bcc molybdenum, titanium dissolved at low concentration; ML-r²SCAN; heat of solution from its element -0.98 eV
amorphous Ge17Te23Se60; ML-r²SCAN (remark: a learned potential made the glass); static dielectric constant 12.5
In0.375Ga0.625As0.4375Sb0.5625/ZnTe heterostructure, strained to GaSb (001); ML-HSE06+SOC (remark: this method failed a lab check); hole barrier from the first layer into the second 0.53 eV
TiNb8Ge6B2 (space group R3m), (20-25) surface; ML-r²SCAN; surface energy 2.21 J/m2
BeSrBaO3 (space group P21/c); ML-r²SCAN; shear modulus 39.4 GPa
amorphous Si41N59 at 2.488 g/cm³; ML-r²SCAN (remark: a learned potential made the glass); static dielectric constant 7.31
In in Rh at 400 K; ML-r²SCAN; free energy of segregation to grain boundaries -0.56 eV
Fm-3m BaTe(100)/F-43m CdS(110) heterojunction; ML-r²SCAN+rVV10 with HSE06 band edges; valence offset (film less substrate) 0.80 eV
WMg3O6 (space group P21/c), (001) facet; ML-r²SCAN+rVV10; ionization energy 6.58 eV
B in Au at 400 K; ML-r²SCAN; free energy of segregation to grain boundaries -0.29 eV
Fm-3m KF(100) on I-42m Cu2CdSnTe4(001); ML-r²SCAN+rVV10 with HSE06 band edges; valence offset (film less substrate) -4.27 eV
Sc4Nb4Al6VSi (space group Pmm2), (011) surface; ML-r²SCAN; work function 3.82 eV
Fddd TiSi2(111)/R3m MoS2(0001); ML-r²SCAN+rVV10 with HSE06 band edges (remark: this method failed a lab check); electron barrier 0.51 eV
TiAl(101) on KCl(110) (rock salt structure); ML-r²SCAN+rVV10 with HSE06 band edges; electron barrier 1.62 eV
amorphous Co70N19Y11; ML-r²SCAN (remark: a learned potential made the glass; the modulus is about 15% above a fully relaxed glass's); Young's modulus 131 GPa
ordered CaIn0.125Ga0.875SbIr (space group C2/m); ML-r²SCAN; plasma frequency 2.61 eV
Sn2InMnNd3SeS8 (space group P63); ML-r²SCAN and HSE06; electronic permittivity 7.59
K dissolved in Pt at 700 K; ML-r²SCAN; free energy of segregation to grain boundaries -1.28 eV
Fe5B12N12S5 (space group P-1), (01-1) surface; ML-r²SCAN; ionization energy 4.59 eV
TiO2-terminated cubic perovskite-type BaTiO3(001) with a CuPd(110) overlayer; ML-r²SCAN+rVV10 with HSE06 band edges; electron barrier 0.25 eV
R-3m Sr2NI(10-11)/P63/mmc MoTe2(0001) heterojunction; ML-r²SCAN+rVV10 with HSE06 band edges; valence offset (film less substrate) 0.22 eV
3C-SiC(110)–RhTe interface; ML-r²SCAN with HSE06 band edges (remark: this method failed a lab check); electron barrier 0.59 eV
Cu3Ge9H6S3N7 (space group P21/c); ML-r²SCAN+rVV10; hole mass 2.22 m_e
Ag9In4F22 (space group Cm); ML-r²SCAN+rVV10; plasma frequency 0.41 eV